Estimates for ideal, clean interfaces

formula	functional	remark	work of separation [J/m²]
La(001) in contact with TaSi₂(101̄1) (C40 structure)	estimated r2SCAN+rVV10	this method has passed no lab check, and failed one on pairs that react	2.65
Ag(111) (Fm3̄m) deposited on MgB₂(101̄1) (P6/mmm)	estimated r2SCAN+rVV10	-	1.81
MoN(101̄0) (P6₃mc) deposited on SrZrO₃(010) (Pnma)	estimated r2SCAN+rVV10	this method failed a lab check: work of separation	2.37
LaRh₂(111) (Fd3̄m) deposited on Al(111) (Fm3̄m)	estimated r2SCAN+rVV10	-	3.71
Y₄C₅(010) (Pbam) deposited on In(101) (I4/mmm)	estimated r2SCAN+rVV10	-	1.76
Ho(101̄0) (P6₃/mmc) deposited on Nb₄N₅(100) (I4/m)	estimated r2SCAN+rVV10	-	3.71
P-6m2 MoP(10-11) on P6422 TaSi2(10-10)	estimated r2SCAN+rVV10	-	3.28
SrTl(100) (Pm3̄m) deposited on FeB(110) (Pnma)	estimated r2SCAN+rVV10	-	1.81
Th(100) (Fm3̄m) deposited on AgInSe₂(103) (I4̄2d)	estimated r2SCAN+rVV10	this method failed a lab check: work of separation	2.45
Ni(111) (Fm3̄m) deposited on TaNi₃(010) (Pmmn)	estimated r2SCAN+rVV10	-	4.55
CuZn(110) in contact with OsB₂(210) (ruthenium diboride structure)	estimated r2SCAN+rVV10	this method has passed no lab check, and failed one on pairs that react	2.91
Rh(111) in contact with NbSi₂(0001) (C40 structure)	estimated r2SCAN+rVV10	this method has passed no lab check, and failed one on pairs that react	5.01
RhTe(101̄0) (P6₃/mmc) deposited on Li₃TaO₄(001) (C2/c)	estimated r2SCAN+rVV10	this method failed a lab check: work of separation	0.33
I4/mcm Fe2B(001) on Pm-3n V3Sn(100)	estimated r2SCAN+rVV10	-	5.13
LaPd₃(110) (Pm3̄m) deposited on FeNi₃(110) (Pm3̄m)	estimated r2SCAN+rVV10	-	3.48
Cu(100) (Fm3̄m) deposited on ZnPtF₆(011̄2) (R3̄)	estimated r2SCAN+rVV10	this method failed a lab check: work of separation	1.17
TiSe₂(0001) (P3̄m1) deposited on VB(001) (Cmcm)	estimated r2SCAN+rVV10	-	1.42
LaRhO₃(001) (Pnma) deposited on KBr(110) (Fm3̄m)	estimated r2SCAN+rVV10	-	0.66
P63/mcm Y5Ge3(10-10) on Pbcn FeAl3Si2(110)	estimated r2SCAN+rVV10	-	2.47
NbTe₄(110) (P4/mcc) deposited on Fe(110) (Im3̄m)	estimated r2SCAN+rVV10	-	1.9
P63/mmc Ti3AlC2(0001) on Pm-3m SrTl(111)	estimated r2SCAN+rVV10	-	2.24
Na(110) in contact with WO₃(010) (monoclinic tungsten trioxide structure)	estimated r2SCAN+rVV10	this method failed a lab check: a work of adhesion's change between two substrates	1.69
HfB₁₂(110) (Fm3̄m) deposited on K₂Se(110) (Fm3̄m)	estimated r2SCAN+rVV10	this method failed a lab check: work of separation	1.63
PdCu₃(110) (Pm3̄m) deposited on MgSe₂(110) (Pa3̄)	estimated r2SCAN+rVV10	this method failed a lab check: work of separation	2.13
Ge₂As₂Te₅(0001) (P3̄m1) deposited on SrMg₂Bi₂(0001) (P3̄m1)	estimated r2SCAN+rVV10	-	0.51
SnSe₂(0001) (P3̄m1) deposited on HfO₂(001) (P4₂/nmc)	estimated r2SCAN+rVV10	-	0.27
Ni₃Sn₄(100) (C2/m) deposited on KZnF₃(100) (Pm3̄m)	estimated r2SCAN+rVV10	this method failed a lab check: work of separation	0.87
Pd₂Ge(101̄0) (P6̄2m) deposited on Ti₅Se₄(100) (I4/m)	estimated r2SCAN+rVV10	-	1.34
W₂B(211) (I4/mcm) deposited on Pb(111) (Fm3̄m)	estimated r2SCAN+rVV10	-	2.42
ZnSiAs₂(110) (I4̄2d) deposited on CuInS₂(110) (I4̄2d)	estimated r2SCAN+rVV10	-	1.5
CoS₂(100) (Pa3̄) deposited on TiIr₃(100) (Pm3̄m)	estimated r2SCAN+rVV10	-	3.41
R-3m CuAlO2(01-12) on I4/m Ba2CaWO6(110)	estimated r2SCAN+rVV10	-	1.69